Q: What does an ML model of a learned potential give for amorphous Sr43N42Sc15 oxide?
A: The mass density (ρ) is 3.97 g/cm³.